Surrogate-model predictions

{"formula": "rutile germania", "case": "diffusion of interstitial vanadium, +3 charge state", "xc": "surrogate DFT (r2SCAN)", "migration barrier [eV]": 1.17}
{"formula": "4H-silicon carbide", "case": "interstitial C neighboring C-site As", "xc": "surrogate hybrid DFT (HSE06)", "binding energy Eb (positive = bound) for (As_C-Cᵢ) (q = -1) formed from As_C (q = +1) + Cᵢ (q = -2) [eV]": 1.04}
{"formula": "monoclinic zirconium dioxide", "sg": "P2₁/c", "case": "Zr-site Ti neighboring Zr-site C", "xc": "estimated hybrid DFT (HSE06)", "binding energy Eb (positive = bound) for (C_Zr-Ti_Zr) (q = -1) formed from C_Zr (q = 0) + Ti_Zr (q = -1) [eV]": 0.47}
{"formula": "α-aluminum oxide", "sg": "R-3c", "case": "Cu at an interstitial site neighboring Al-site Sr", "xc": "ML-predicted hybrid DFT (HSE06)", "binding energy Eb (positive = bound) for (Sr_Al-Cuᵢ) (q = +2) formed from Sr_Al (q = 0) + Cuᵢ (q = +2) [eV]": 1.12}
{"formula": "Si2N2O", "sg": "Cmc21", "case": "Cd on Si's site next to Hf on Si's site", "xc": "estimated hybrid DFT (HSE06)", "binding energy Eb (positive = bound) for (Cd_Si-Hf_Si) (q = -1) formed from Cd_Si (q = -1) + Hf_Si (q = 0) [eV]": 0.33}
{"formula": "wurtzite GaN", "sg": "P63mc", "case": "Cu on Ga's site next to interstitial Na", "xc": "ML-estimated hybrid DFT (HSE06)", "binding energy Eb (positive = bound) for (Cu_Ga-Naᵢ) (q = -1) formed from Cu_Ga (q = -2) + Naᵢ (q = +1) [eV]": 1.49}
{"formula": "rhombohedral perovskite LAO", "case": "C at an interstitial site neighboring La-site Mg", "xc": "ML-estimated hybrid DFT (HSE06)", "remark": "shallow levels aren't counted", "(2-/3-) thermodynamic transition level above the valence band edge [eV]": 4.44}
{"formula": "beta-silicon nitride", "sg": "P6₃/m", "case": "C at an interstitial site neighboring Si-site P", "xc": "estimated hybrid DFT (HSE06)", "remark": "shallow levels aren't counted", "(1+/0) thermodynamic transition level above the valence band edge [eV]": 2.58}
{"formula": "wurtzite aluminum nitride", "case": "Al-site Mn neighboring Al-site B", "xc": "ML-hybrid DFT (HSE06)", "binding energy Eb (positive = bound) for (B_Al-Mn_Al) (q = +2) formed from B_Al (q = 0) + Mn_Al (q = +2) [eV]": 0.45}
{"formula": "SiO2", "sg": "P3221", "case": "Br migration by the interstitial mechanism, α-quartz, charge +1", "xc": "ML-predicted DFT (r2SCAN)", "migration barrier [eV]": 0.63}
{"formula": "antiferrodistortive STO", "case": "F at an interstitial site neighboring Ti-site Fe", "xc": "ML-estimated hybrid DFT (HSE06)", "binding energy Eb (positive = bound) for n-type limit, EF = Ec [eV]": 0.11}
{"formula": "zinc-blende boron nitride", "case": "N-site Cl neighboring B-site Al", "xc": "surrogate hybrid DFT (HSE06)", "remark": "shallow levels aren't counted", "(2+/1+) thermodynamic transition level above the valence band edge [eV]": 4.7}
{"formula": "diamond-cubic silicon", "case": "diffusion of interstitial N, neutral", "xc": "ML-DFT (r2SCAN)", "migration barrier [eV]": 1.09}
{"formula": "ordered Hf₀.₅Zr₀.₅O₂", "sg": "Pc", "case": "Hf-site La neighboring Zr-site Be, long-range-ordered alloy", "xc": "ML-hybrid DFT (HSE06)", "binding energy Eb (positive = bound) for EF = Ev + Eg/2 [eV]": 0.23}
{"formula": "monoclinic HfO2", "sg": "P21/c", "case": "Se on O's site next to interstitial N", "xc": "ML-estimated hybrid DFT (HSE06)", "remark": "shallow levels aren't counted", "(1-/3-) thermodynamic transition level above the valence band edge [eV]": 3.71}
{"formula": "CuAu-type In₀.₅Ga₀.₅As", "case": "Cr at an interstitial site neighboring In-site Re, long-range-ordered alloy", "xc": "ML-hybrid DFT (HSE06)", "binding energy Eb (positive = bound) for neutral pair from neutral constituents [eV]": 0.6}
{"formula": "2H-molybdenum disulphide", "sg": "P6₃/mmc", "case": "Mo-site Nb neighboring Mo-site Al", "xc": "surrogate hybrid DFT (HSE06)", "remark": "shallow levels aren't counted", "(1-/2-) thermodynamic transition level above the valence band edge [eV]": 0.35}
{"formula": "anatase TiO2", "sg": "I41/amd", "case": "P on Ti's site next to interstitial K", "xc": "surrogate hybrid DFT (HSE06)", "binding energy Eb (positive = bound) for (P_Ti-Kᵢ) (q = +2) formed from P_Ti (q = +1) + Kᵢ (q = +1) [eV]": 0.19}
{"formula": "diamond-cubic germanium", "sg": "Fd-3m", "case": "Sn at a substitutional site neighboring Si at a substitutional site", "xc": "ML-estimated hybrid DFT (HSE06)", "binding energy Eb (positive = bound) for p-type limit, EF = Ev [eV]": 0.01}
{"formula": "zinc-blende cadmium telluride", "sg": "F-43m", "case": "Te-site Si neighboring Te-site As", "xc": "estimated hybrid DFT (HSE06)", "remark": "shallow levels aren't counted", "(1-/3-) thermodynamic transition level below the conduction band edge [eV]": 0.44}
{"formula": "zircon-type hafnium silicate", "case": "diffusion of interstitial Ni, +1 charge state", "xc": "surrogate DFT (r2SCAN)", "migration barrier [eV]": 0.47}
{"formula": "cubic zinc sulphide", "case": "Zn-site Nb neighboring Zn-site K", "xc": "surrogate hybrid DFT (HSE06)", "binding energy Eb (positive = bound) for (K_Zn-Nb_Zn) (q = -1) formed from K_Zn (q = -1) + Nb_Zn (q = 0) [eV]": 0.11}
{"formula": "fluorite calcium fluoride", "case": "F-site Te neighboring Ca-site As", "xc": "ML-estimated hybrid DFT (HSE06)", "binding energy Eb (positive = bound) for (As_Ca-Te_F) (q = 0) formed from As_Ca (q = +1) + Te_F (q = -1) [eV]": 2.75}
{"formula": "monoclinic gallium(III) oxide", "case": "O-site Se neighboring Ga-site Mg", "xc": "estimated hybrid DFT (HSE06)", "remark": "shallow levels aren't counted", "(1+/1-) thermodynamic transition level above the valence band edge [eV]": 1.97}
{"formula": "2H-tungsten diselenide", "case": "W-site Zn neighboring W-site Na", "xc": "surrogate hybrid DFT (HSE06)", "binding energy Eb (positive = bound) for EF = Ev + Eg/2 [eV]": 1.13}